We used a machine-learned model to estimate what the named method would give for every value below; these are not calculations or measurements. Some random noise has been added.

Turning to the NBi3V cluster in Si-I, the ML-estimated DFT-HSE06 overall cluster binding energy (all species neutral, positive when more stable than the fully separated parts) amounts to 7.93 eV.
For Cl on O's site next to Sc on Ge's site in rutile GeO2 (P42/mnm), we find the ML-estimated DFT-HSE06 complex binding energy (energy released on pairing) for neutral defects to be about 3.7 eV.
The E_bind for neutral defects (positive if bound) for Ag on Ti's site next to W on Sr's site in tetragonal SrTiO3 (I4/mcm), according to ML-estimated DFT-HSE06, is about 5.10 eV.
Applied to Mo$_{5}$Si$_{3}$(101) (W5Si3 type) covered first with Mn at 0.44 monolayer coverage and then with NiAl(110) (remark: not checked against measurements), ML-estimated DFT-r2SCAN gives the relaxed adhesion energy (work per area to split the interface, minimized over which surface keeps the impurity) as 3.02 J/m².
For Ga on a host lattice site at an interface site in the TiSi/SiGe(100) stack (remark: an idealized interface), we find the ML-estimated DFT-r2SCAN bulk-to-interface transfer energy (dopant energy at the best interface site minus that in the semiconductor) to be about -0.9 eV.
Based on ML-estimated DFT-r2SCAN, the segregation energy (best interface site versus semiconductor bulk, negative values favour pile-up) for As substituting for Ge at the buried interface of V$_{3}$Ge-covered Ge(110) (remark: an idealized interface) is estimated at -1.30 eV.
Estimated E$_{bind}$ (positive if bound) for neutral defects for Nb on Ge's site next to Ni on Si's site in zinc-blende SiGe (F-43m, an ordered alloy) (ML-estimated DFT-HSE06): about 2.53 eV.
Entry for Ag(111) bonded to PtCoO$_{2}$(01$\bar{1}$2) (delafossite type) with F at a coverage of 0.83 ML in between (remark: not checked against measurements): ML-estimated DFT-r2SCAN work of separation = about 1.5 J/m².
Next is the Yb/Si(110) heterointerface hosting the B_Si substitutional defect (remark: an idealized interface), where ML-estimated DFT-r2SCAN puts the interfacial segregation energy at about -1.05 eV.
Turning to Sr on Si's site next to interstitial Mo in diamond cubic Si (Fd-3m), the ML-estimated DFT-HSE06 binding energy (positive if they attract) (between neutral defects) amounts to 2.5 eV.
In the ML-estimated DFT-HSE06 description of a defect pair of chromium on the calcium site and magnesium on the calcium site in CaF₂ (Fm-3m, #225), the binding energy of the complex (neutral defects, energy released on pairing) is 1.3 eV.
ML-estimated r²SCAN+rVV10 film-substrate work of separation (including relaxation, with the impurity remaining on the surface where it is more stable) for the V(110)/Ti$_{5}$Si$_{3}$(10$\bar{1}$0) (Mn5Si3 type) interface with 6.6 atoms of Al per square nanometre (remark: this method has passed no lab check, and failed one on pairs that react): about 3.2 J/m².
ML-estimated DFT-HSE06 predicts the interstitial trapping energy (energy before capture minus energy after, neutral charge states throughout) for a single C interstitial attached to the vacancy-dopant cluster Sn4V in silicon-I to be about 3.98 eV.
